LaB2O4(OH) (P31), at 300 K | ML-r2SCAN | lattice thermal diffusivity α_L 1.2 mm²/s
monoclinic Mn4VAl5 (C2/m) | ML-r2SCAN | spin polarization at E_F -10 %